Rough figures, taken from calculations and perturbed at random.

The ΔEc (film relative to the substrate) that approximate r2SCAN+rVV10 with HSE06 band edges assigns to the WS2(0001) [P63/mmc]/InGaP2(112) [P-4m2] [zincblende (110)] interface is -0.39 eV.
Approximate r2SCAN+rVV10 puts the work of interfacial separation for the Ag(111) [Fm-3m]/La(0001) [P63/mmc] interface at about 1.54 J/m^2.
[approximate PBE0] The (-2/-1) double acceptor level above the valence band for a C atom occupying an Al lattice site adjacent to an Al vacancy in alpha-Al2O3 (R-3c, rhombohedral) is about 1.75 eV.
The approximate HSE06 result for the ΔE (substituting for Si in bulk Si0.5Ge0.5, relative to the main interface site) of lead occupying Ge or Si lattice sites at the interface of Si0.5Ge0.5 on (001)-oriented silicon (1.69×10¹⁴ cm⁻²) (remark: the alloy is an ordered stand-in) is 0.00 eV.
System: P_Si at the a-Ti0.33Si0.67/Si contact (plane 3, site 1, 4 Si neighbours, sample 2); functional: approximate r2SCAN (VASP, relaxed); segregation energy E_seg from the bulk: -0.46 eV.
Modelling Mg3W/HfO2 (remark: a learned potential made the glass) with approximate r2SCAN, one finds that the ideal work of separation with unrelaxed surfaces is about 2.24 J/m^2.
For single-layer ZrSe3 on a Ru(11-20) electrode (remark: the sheet didn't stay whole; this method failed a lab check: a barrier's change between two contacts, against spectra), the n-SBH expected from approximate r2SCAN+rVV10 with HSE06 band edges is about 0.06 eV.
For the interface between In0.25Ga0.75As and the GaAs(001) substrate, the approximate r2SCAN ΔEc (In0.25Ga0.75As relative to GaAs) is -0.31 eV.
For reference, the approximate r2SCAN+rVV10 with HSE06 band edges ΔEv (bottom layer relative to the top layer) for a HgI2/SnS heterobilayer (remark: this method failed a lab check: barrier for holes) is about 0.58 eV.
